Surrogate-model predictions

zinc-blende ZnS, Na–Ga defect pair (Na(Zn)–Ga(S)) | ML-predicted HSE06 | pair binding energy ((Ga(S)–Na(Zn))^{•••} from Ga(S)^{•••} + Na(Zn)′ + h⁺, positive means attraction): 2.09 eV
ZrSiO4 (space group I41/amd), Cd on Zr's site next to N on O's site | ML-HSE06 (remark: shallow levels aren't counted) | (+3/+4) CTL above the VBM: 0.34 eV
β-trisilicon tetranitride, C–Ca defect pair (C(i)–Ca(Si)) | estimated HSE06 (remark: shallow levels aren't counted) | (+1/+2) CTL above the VBM: 0.44 eV
wurtzite aluminium nitride, vacancy–Cl defect pair (V(N)–Cl(N)) | ML-estimated HSE06 (remark: shallow levels aren't counted) | (+2/+3) CTL above the VBM: 2.91 eV
tetragonal SrTiO3 (space group I4/mcm), Mo on Sr's site next to a vacancy of Sr | ML-predicted HSE06 | pair binding energy ((Mo(Sr)–V(Sr))′′ from Mo(Sr)^{×} + V(Sr)′′, positive means attraction): 0 eV
MoS2 (space group P63/mmc), Ni migration by the interstitial mechanism, bulk 2H, charge +1 | surrogate HSE06 | migration barrier: 0.64 eV
rutile germanium(IV) oxide (space group No. 136), K–F defect pair (K(i)–F(i)) | surrogate HSE06 (remark: shallow levels aren't counted) | (+1/+2) CTL below the CBM: 3.73 eV
sinoite (disilicon dinitride oxide), P–Ge defect pair (P(Si)–Ge(Si)) | surrogate HSE06 (remark: shallow levels aren't counted) | (−1/+1) CTL above the VBM: 4.34 eV
monoclinic HfO2 (space group P21/c), interstitial Li next to interstitial N | ML-HSE06 (remark: shallow levels aren't counted) | (+3/+4) CTL above the VBM: 0.96 eV
diamond cubic elemental silicon (space group No. 227), Se–Pd defect pair (Se(Si)–Pd(Si)) | ML-predicted HSE06 | pair binding energy ((Pd(Si)–Se(Si))^{••} from Pd(Si)^{×} + Se(Si)^{••}, positive means attraction): 1.06 eV
titanium disilicide (TiSi2) (space group No. 70), diffusion of the Ru(Si)-V(Si) complex, C54 | ML-predicted r2SCAN | migration barrier: 1.46 eV
hexagonal lanthanum sesquioxide (space group No. 164), Zn–Ca defect pair (Zn(La)–Ca(La)) | surrogate HSE06 | pair binding energy ((Ca(La)–Zn(La))^{•} from Ca(La)^{×} + Zn(La)^{•}, positive means attraction): 0.69 eV
B4 zinc monoxide, La–Al defect pair (La(Zn)–Al(Zn)) | ML-estimated HSE06 | pair binding energy ((Al(Zn)–La(Zn))^{••} from Al(Zn)^{•} + La(Zn)^{•}, positive means attraction): -0.38 eV
4H-carborundum (space group No. 186), F–B defect pair (F(C)–B(Si)) | ML-predicted HSE06 | pair binding energy ((B(Si)–F(C))^{•} from B(Si)′ + F(C)^{••}, positive means attraction): 2.53 eV
hexagonal gallium mononitride, Zn–Mo defect pair (Zn(Ga)–Mo(Ga)) | ML-estimated HSE06 (remark: shallow levels aren't counted) | (−1/0) CTL below the CBM: 0.22 eV
zinc-blende gallium monoarsenide (space group No. 216), Mg–Al defect pair (Mg(Ga)–Al(Ga)) | ML-estimated HSE06 | pair binding energy (Fermi level at the valence band maximum, positive means attraction): -0.01 eV